Estimated by a model fitted to DFT

a hexagonal Ru(10-10)/cubic CaTe(100) junction was studied in ML-r²SCAN+rVV10 (remark: this method failed a lab check: work of separation), where its separation work equals 1.6 J m⁻². a pyrochlore Bi2Ru2O7(111)/rhombohedral BaSnF6(11-20) junction was studied in ML-r²SCAN+rVV10 (remark: this method failed a lab check: work of separation), where its separation work equals 0.7 J m⁻².